# Approximate values from a learned model for known or invented materials (not calculations)

compound; space group; system; functional; remark; result
BaSr3Ag; Cm; -; ML-DFT-r2SCAN; -; bulk modulus B0 13 GPa
Ca5La2Tm3In5O20; Ia-3d; -; ML-HSE06+D3; without LO-TO splitting; top zone-centre optical mode 698 cm⁻¹
MgCdTe2; Pm; I on Te's site; ML-r2SCAN with HSE06 band edges; further charges may be stable; (+/0) CTL above the VBM 2.3 eV
ZnGeO3(0001) (R-3)/Sr2SnS4(100) (Ama2) heterointerface; -; -; ML-r2SCAN+rVV10 with HSE06 band edges; -; Ev(ZnGeO3) - Ev(Sr2SnS4) -1.1 eV
amorphous Sb22W12Se66; -; -; ML-r2SCAN with HSE06's shift; "a learned potential made the glass; this method failed a lab check"; estimated optical band gap (Tauc) 1.4 eV
Mn5CrO6; P42/mmc; -; ML-r2SCAN+U; -; bulk modulus B0 126 GPa
NiAl(110) deposited on calcite-type MgCO3(10−14); -; -; ML-r2SCAN+rVV10; this method failed a lab check; work of separation (WoS) 0.4 J/m2
SrAl2Si2O8; P-3; -; ML-DFT-r2SCAN; -; hole effective mass 9 m_e
AlGaAs (Al fraction 0.4375)–GaAsSb (Sb fraction 0.25) heterointerface, (001) orientation, at the in-plane lattice constant of InP; -; -; ML-HSE06 with spin–orbit coupling; this method failed a lab check; Ec(GaAs0.75Sb0.25) - Ec(Al0.4375Ga0.5625As) -0.4 eV
ZrTa3O6; P-62m; temperature: 300; ML-DFT-r2SCAN; -; direction-averaged phonon thermal conductivity of the isotopically pure crystal at room temperature from the Boltzmann transport equation with r2SCAN 28 W m⁻¹ K⁻¹
BP; F-43m; -; ML-r2SCAN, quasi-harmonic to first order; -; average linear CTE at room temperature (r2SCAN) 3 ppm/K
Mn4Be9Cd3S16; P-1; manganese on the sulfur site; ML-r2SCAN with HSE06 band edges; further charges may be stable; (+/0) CTL above the VBM 1.8 eV